A fitted model's guesses for possibly hypothetical materials (not calculations):

Calculations on the (010) surface of Si2BC2P [Cmc21] with ML-r2SCAN yield an ionization energy of 5.4 eV.